| Crystal | Symmetry | System | Functional | Remark | Result |
|---|---|---|---|---|---|
| Mg3P2 | Ia-3 | Ge on P's site | an ML model of the study of a defect (r2SCAN+rVV10, against HSE06's band edges) | further charges may be stable | energy of formation of the defect with the Fermi energy at the gap centre, in the growth limit that favours it 1.24 eV |
| Cr3Nb gate on a-ZrO2 | - | - | ML-DFT-r2SCAN | a learned potential made the glass | unrelaxed Wad 3.29 J/m2 |
| K2PtBr4 | P4/mmm, no. 123 | V_Br migration, ion charge: -1, path: the easiest | ML-HSE06 on a learned potential's paths | - | migration energy 0.50 eV |
| ordered Tl4In2TeSe0.5S7.5 | P-1, no. 2 | - | ML-DFT-r2SCAN | - | ion-clamped dielectric constant (r²SCAN) 8.2 |
| NiB contact on AlGaAs2(110) | - | - | ML-r2SCAN with HSE06 band edges | this method failed a lab check | electron barrier height 0.84 eV |
| Cs3Ba2PaS6 | Cmcm, no. 63 | - | ML-r2SCAN and r2SCAN+rVV10 | - | ε(0) 10.4 |
| Ca10CuCr9O38(O2) | P63/m, no. 176 | - | ML-r2SCAN+U | - | compression modulus 66 GPa |
| AlV gate on a-HfO2, with 2 O/nm² at the interface | - | - | ML-DFT-r2SCAN | a learned potential made the glass | unrelaxed Wad 2.58 J/m2 |
| Tm2BiO2 | I4/mmm, no. 139 | Bi–Tm exchange defect, charge: 0 | ML-DFT-r2SCAN | - | energy cost of swapping two nearby atoms 8.05 eV |
| Ra2UO5(21-1) surface | P21/c, no. 14 | - | ML-DFT-r2SCAN | - | ionization potential (IP) 4.58 eV |
| BaNiInO4 | R-3, no. 148 | - | ML-r2SCAN+U | - | G 47.8 GPa |
| C2H6RbNO4Se2 | P21/c, no. 14 | - | ML-r2SCAN+rVV10 | - | effective mass of a hole (m*h) 7.4 m₀ |
| amorphous Pr37Sc32Al31 oxide | - | - | ML-DFT-r2SCAN | a learned potential made the glass | static relative permittivity εr 18.1 |
| gallium indium silicon oxide glass (In/(Ga+In+Si) = 0.26, Si/(Ga+In+Si) = 0.05) | - | - | ML-r2SCAN+rVV10 | a learned potential made the glass | ρ 5.55 g/cm³ |
| Ni2Te4Br | C2/m, no. 12 | - | ML-r2SCAN+rVV10 | - | heat of formation -0.23 eV per atom |
| DyTl3NiBiP11 | P21/m | - | ML-GW (G₀W₀@r2SCAN) | 4f levels left out | predicted band gap 0.67 eV |